ML-r2SCAN gives a NbV/a-SiO2 stack (remark: a learned potential made the glass; this method failed a lab check) an effective work function (EWF) of 3.93 eV.